orthorhombic strontium zirconate (001) on a scheelite-type zirconium germanate (112) substrate
functional: ML-r2SCAN+rVV10 with HSE06 band edges
VBO (SrZrO3 − ZrGeO4): 0.02 eV

orthorhombic bismuth vanadate (010) on a silica(001) [P41212] substrate, coincidence cell 2
functional: ML-r2SCAN+rVV10 with HSE06 band edges
VBO (BiVO4 − SiO2): 1.01 eV

cubic Ca3BiN(110) on a hexagonal Ba4Ta2O9(0001) substrate
functional: ML-r2SCAN+rVV10 with HSE06 band edges
VBO (Ca3BiN − Ba4Ta2O9): 4.55 eV

triclinic HZO(001) [baddeleyite (001)] on a hexagonal BaAgSb(10-10) substrate
functional: ML-r2SCAN+rVV10 with HSE06 band edges
VBO (HfZrO4 − BaAgSb): -4.63 eV